Surrogate-model predictions

Compound & Symmetry & Case & Functional & Remark & Result \\
\hline
monoclinic HfO2 & P21/c & W on Hf's site next to interstitial vanadium (V, which isn't a vacancy) & surrogate DFT-HSE06 & shallow levels aren't counted & transition level above valence band (0/-1) 4.49 eV \\
α-quartz SiO2 & P3221 & substitutional P on the O site paired with the As-on-Si substitution at nearest-neighbour distance & estimated HSE06 & shallow levels aren't counted & thermodynamic +3/+2 level above the valence band 0.31 eV \\
beta-SiC & - & complex of Cr on the C site and a Li atom at an interstitial site & ML-predicted HSE06 & shallow levels aren't counted & +3/+2 ionization level above the VBM 0.56 eV \\
InGaZnO4 & P2/m & F on O's site next to Mg on In's site, an ordered alloy & ML-predicted HSE06 & shallow levels aren't counted & +1/0 ionization level above the VBM 0.08 eV \\